Surrogate-model predictions

Formula	System	Functional	Binding energy (positive if they attract) (Fermi level at the valence band's top) [eV]
α-Al2O3	Al monovacancy and an interstitial Be atom on neighbouring sites	surrogate HSE06	0.15